Machine-learning estimates, not calculations

With ML-r²SCAN+rVV10, we obtain for Nb$_2$GaC(0001)/Si(110) (remark: this method failed a lab check: work of separation) an ideal work of separation of 4.23 J/m².
Calculations on IrO$_2$(110)/ZrSi(111) with ML-r²SCAN+rVV10 yield an ideal work of separation of 3.51 J/m².
Calculations on P4/nmm ZrSiS(001) on Fm-3m Ni(100) with ML-r²SCAN+rVV10 yield an ideal work of separation of 2.6 J/m².
Calculations on Cu$_2$GeTe$_3$(121)/NbRu(110) with ML-r²SCAN+rVV10 yield an ideal work of separation of 2.66 J/m².
With ML-r²SCAN+rVV10, we obtain for NbB$_2$(0001)/PrBr$_3$(10-10) (remark: this method failed a lab check: work of separation) an ideal work of separation of 0.89 J/m².
With ML-r²SCAN+rVV10, we obtain for TiAlN$_2$(001) [rock salt (100)]/YCuO$_2$(11-22) (remark: this method failed a lab check: work of separation) an ideal work of separation of 2.03 J/m².
Calculations on GaP(110)/ZnAl$_2$O$_4$(100) with ML-r²SCAN+rVV10 yield an ideal work of separation of 2.05 J/m².
Calculations on IrO$_2$(101) with an Ag(111) overlayer with ML-r²SCAN+rVV10 (remark: this method has passed no lab check, and failed one on pairs that react) yield an ideal work of separation of 1.48 J/m².
Calculations on Na(100)/orthorhombic SrZrO$_3$(010) with ML-r²SCAN+rVV10 (remark: this method failed a lab check: work of separation) yield an ideal work of separation of 0.95 J/m².
Calculations on ThP(100)/Nb$_3$Te(100) with ML-r²SCAN+rVV10 yield an ideal work of separation of 2.25 J/m².
Calculations on I4/mmm In(001) on Pm-3m CuAu3(110) with ML-r²SCAN+rVV10 yield an ideal work of separation of 2.34 J/m².
With ML-r²SCAN+rVV10, we obtain for Ta$_2$O$_5$(100)/SrCl$_2$(111) an ideal work of separation of 0.44 J/m².